Task: estimate the ML-r2SCAN result for MnPtPb$_4$Se$_4$ (P2$_1$2$_1$2$_1$, #19) (at a temperature of 300 K).
Answer: isotopically pure lattice thermal conductivity 0.6 W/(m K)

Task: estimate the ML-r2SCAN+rVV10 result for NaCa$_{12}$BiTePd$_3$Se$_{10}$ (P1, #1) (temperature: 300).
Answer: mean lattice thermal conductivity with one isotope of each element at 300 K by the Boltzmann equation in r2SCAN 2.4 W/(m K)

Task: estimate the ML-r2SCAN result for Al$_4$PbO$_7$ (Pmn2$_1$, #31) (at a temperature of 300 K).
Answer: isotopically pure lattice thermal conductivity 5 W/(m K)

Q: What does ML-r2SCAN give for Mn2ScSe3 (C2/m) (at 300 K)?
A: The isotopically pure lattice thermal conductivity is 2.1 W/(m K).

Q: What does ML-r2SCAN give for ScBN$_2$ (R$\bar{3}$m, #166) (temperature: 300)?
A: The mean lattice thermal conductivity with one isotope of each element at 300 K by the Boltzmann equation in r2SCAN is 36 W/(m K).

Q: What does ML-r2SCAN give for RbErMo$_2$O$_8$ (P2/c, #13) (at a temperature of 300 K)?
A: The isotopically pure lattice thermal conductivity is 1.3 W/(m K).

Task: estimate the ML-r2SCAN result for TaAcO$_4$ (I4$_1$/amd, #141).
Answer: mean lattice thermal conductivity with one isotope of each element at 300 K by the Boltzmann equation in r2SCAN 7 W/(m K)

Q: What does ML-r2SCAN+U give for TlCuO (P2$_1$/m, #11) (at a temperature of 300 K)?
A: The isotopically pure lattice thermal conductivity is 1.0 W/(m K).

Q: What does ML-r2SCAN give for K$_4$CaPu$_3$O$_{12}$ (Im$\bar{3}$m, #229) (temperature: 300)?
A: The mean lattice thermal conductivity with one isotope of each element at 300 K by the Boltzmann equation in r2SCAN is 4 W/(m K).

Task: estimate the ML-r2SCAN result for BaLi$_5$AlAs$_4$ (P$\bar{4}$2$_1$m, #113) (at a temperature of 300 K).
Answer: isotopically pure lattice thermal conductivity 2.4 W/(m K)

Q: What does ML-r2SCAN+rVV10 give for AuP2S6 (P1) (at 300 K)?
A: The isotopically pure lattice thermal conductivity is 2.6 W/(m K).

Q: What does ML-r2SCAN+U give for FeSnSbO6 (P-42m) (at 300 K)?
A: The isotopically pure lattice thermal conductivity is 23 W/(m K).

Task: estimate the ML-r2SCAN result for BaBO$_3$ (P2$_1$/c, #14) (at a temperature of 300 K).
Answer: isotopically pure lattice thermal conductivity 1.3 W/(m K)

Q: What does ML-r2SCAN+rVV10 give for Si$_2$As$_2$S$_6$ (P2$_1$/c, #14)?
A: The mean lattice thermal conductivity with one isotope of each element at 300 K by the Boltzmann equation in r2SCAN is 1.9 W/(m K).

Task: estimate the ML-r2SCAN result for GaAl$_2$Sb$_3$ (Imm2, #44) (temperature: 300).
Answer: mean lattice thermal conductivity with one isotope of each element at 300 K by the Boltzmann equation in r2SCAN 41 W/(m K)

Task: estimate the ML-r2SCAN+rVV10 result for MgCd7Te8 (F-43m) (temperature: 300).
Answer: mean lattice thermal conductivity with one isotope of each element at 300 K by the Boltzmann equation in r2SCAN 4 W/(m K)

Task: estimate the ML-r2SCAN+rVV10 result for Ba$_7$Ge$_2$As$_8$ (Amm2, #38) (at a temperature of 300 K).
Answer: isotopically pure lattice thermal conductivity 1.0 W/(m K)

Task: estimate the ML-r2SCAN result for SrMgMnS$_3$ (Cmcm, #63) (at a temperature of 300 K).
Answer: isotopically pure lattice thermal conductivity 1.6 W/(m K)

Q: What does ML-r2SCAN+rVV10 give for CaCuScTe$_3$ (Pnma, #62)?
A: The mean lattice thermal conductivity with one isotope of each element at 300 K by the Boltzmann equation in r2SCAN is 1.3 W/(m K).

Q: What does ML-r2SCAN give for MgBAsO$_5$ (P1, #1) (at a temperature of 300 K)?
A: The isotopically pure lattice thermal conductivity is 11 W/(m K).

Q: What does ML-r2SCAN+rVV10 give for ordered Mg$_{0.75}$Hg$_{0.25}$S (I4cm, #108)?
A: The mean lattice thermal conductivity with one isotope of each element at 300 K by the Boltzmann equation in r2SCAN is 3.1 W/(m K).

Q: What does ML-r2SCAN give for CaGaIrO6 (P21/m) (at 300 K)?
A: The isotopically pure lattice thermal conductivity is 4 W/(m K).

Q: What does ML-r2SCAN give for InRhF$_6$ (R$\bar{3}$, #148) (temperature: 300)?
A: The mean lattice thermal conductivity with one isotope of each element at 300 K by the Boltzmann equation in r2SCAN is 10 W/(m K).

Q: What does ML-r2SCAN+rVV10 give for ordered Hg$_{0.5}$Zn$_{0.5}$Te$_{0.75}$S$_{0.25}$ (C2, #5)?
A: The mean lattice thermal conductivity with one isotope of each element at 300 K by the Boltzmann equation in r2SCAN is 0.8 W/(m K).

Task: estimate the ML-r2SCAN result for AgInSe2 (I-42d) (temperature: 300).
Answer: mean lattice thermal conductivity with one isotope of each element at 300 K by the Boltzmann equation in r2SCAN 0.8 W/(m K)

Task: estimate the ML-r2SCAN+rVV10 result for Zr$_2$TiO$_6$ (P$\bar{1}$, #2) (at a temperature of 300 K).
Answer: isotopically pure lattice thermal conductivity 6 W/(m K)

Task: estimate the ML-r2SCAN result for BeSiN$_2$ (Pmc2$_1$, #26) (temperature: 300).
Answer: mean lattice thermal conductivity with one isotope of each element at 300 K by the Boltzmann equation in r2SCAN 225 W/(m K)

Q: What does ML-r2SCAN+rVV10 give for In4Te3Se3 (R3m)?
A: The mean lattice thermal conductivity with one isotope of each element at 300 K by the Boltzmann equation in r2SCAN is 1.3 W/(m K).

Task: estimate the ML-r2SCAN+U result for RbFe3(SeO3)2F6 (P-3m1) (at 300 K).
Answer: isotopically pure lattice thermal conductivity 2.0 W/(m K)

Task: estimate the ML-r2SCAN result for Cu$_2$GeO$_4$ (P4$_3$22, #95).
Answer: mean lattice thermal conductivity with one isotope of each element at 300 K by the Boltzmann equation in r2SCAN 13 W/(m K)

Task: estimate the ML-r2SCAN+rVV10 result for Er$_9$In$_3$SbRhS$_{19}$ (P2$_1$/c, #14).
Answer: mean lattice thermal conductivity with one isotope of each element at 300 K by the Boltzmann equation in r2SCAN 0.9 W/(m K)

Q: What does ML-r2SCAN+rVV10 give for Cs$_{12}$Ba$_3$GdTeI$_{19}$ (Cmm2, #35) (temperature: 300)?
A: The mean lattice thermal conductivity with one isotope of each element at 300 K by the Boltzmann equation in r2SCAN is 0.32 W/(m K).